According to ML-r2SCAN, monoclinic FeP6Ti5(131) surface (space group C2/m) has a work function Φ of 4.3 eV.